| crystal | theory | interface energy [J/m²] |
|---|---|---|
| Yb/Cd$_2$SeTe(110) stack | ML-r²SCAN | -3.66 |
| Fe$_3$Si/Si(111) stack, with segregated Zr | ML-r²SCAN | 1.09 |